| crystal | method | remark | result |
|---|---|---|---|
| AlAs$_{1-x}$P$_x$ (x = 0.4375)–GaP heterointerface, strained to GaAs (001) | ML-HSE06 + spin-orbit coupling | this method failed a lab check | barrier height for electrons going from AlAs$_{0.5625}$P$_{0.4375}$ to GaP 0.12 eV |
| In$_x$Al$_{1-x}$N (x = 0.125)–Al$_x$Ga$_{1-x}$N (x = 0.0625) heterointerface, strained to In$_{0.125}$Ga$_{0.875}$N (0001) | ML-HSE06 + spin-orbit coupling | this method failed a lab check | barrier height for electrons going from In$_{0.125}$Al$_{0.875}$N to Al$_{0.0625}$Ga$_{0.9375}$N -0.60 eV |
| Al0.125Ga0.875As0.625Sb0.375/Si0.875Ge0.125 on GaSb(001) | ML-HSE06 + spin-orbit coupling | this method failed a lab check | barrier height for electrons going from Al$_{0.125}$Ga$_{0.875}$As$_{0.625}$Sb$_{0.375}$ to Si$_{0.875}$Ge$_{0.125}$ -0.48 eV |
| Al$_x$Ga$_{1-x}$Sb (x = 0.4375)–ZnS$_{1-x}$Te$_x$ (x = 0.4375) heterointerface, strained to InAs (001) | ML-HSE06 + spin-orbit coupling | this method failed a lab check | barrier height for electrons going from Al$_{0.4375}$Ga$_{0.5625}$Sb to ZnS$_{0.5625}$Te$_{0.4375}$ -0.40 eV |